Estimates for ideal, clean interfaces

According to surrogate r2SCAN+rVV10, Au (111) on TiB (210) (FeB type) (remark: this method has passed no lab check, and failed one on pairs that react) has an interfacial cleavage energy of 2.9 J/m^2.
At the surrogate r2SCAN+rVV10 level, 1T'-MoTe2 (001) with an Os (0001) overlayer shows a work of separation (WoS) of 1.6 J/m^2.
At the surrogate r2SCAN+rVV10 level, Fm-3m RaF2(111) on F-43m GaAs(110) shows a work of separation (WoS) of 0.9 J/m^2.
According to surrogate r2SCAN+rVV10, CaBr2 (010) with a MgAg (110) overlayer (remark: this method failed a lab check: work of separation) has a work of separation (WoS) of 0.3 J/m^2.